These calculated values have been blurred a little, so none is exact

Within approximate HSE06, a nearest-neighbor O$_{\mathrm{N}}$–In$_{\mathrm{Ga}}$ pair in wurtzite gallium(III) nitride (P6$_{3}$mc, No. 186) is found to have an E$_{bind}$ (positive means attraction) for In$_{\mathrm{Ga}}^{0}$ + O$_{\mathrm{N}}^{1+}$ ⇌ (In$_{\mathrm{Ga}}$-O$_{\mathrm{N}}$)$^{1+}$ of 0.14 eV. Diffusion of interstitial palladium in beryllia (BeO) (P6$_{3}$mc, No. 186) (wurtzite, +2 charge state) was studied in approximate r²SCAN, where its migration barrier for 3D diffusion equals 1.25 eV.